# ML estimates (not first-principles results)

Within ML-r2SCAN meta-GGA, Er6 La6 Mg4 Sc9 in Cmce is found to have an Im ε_inter at ħω = 5 eV of 4.25.
Within ML-r2SCAN meta-GGA, monoclinic Ba2BiTaO6 is found to have an electron density-of-states effective mass of 1.09 m₀.
Cs2 F6 Zr1 in Fm-3m was studied in ML-r2SCAN meta-GGA, where its lattice vibrational free energy at 100 K equals 31.1 meV per atom.
Br6 Hg1 Zr1 in P-31c was studied in ML-r2SCAN + SOC, where its valence-band spin splitting Δ_v equals 0.00 meV.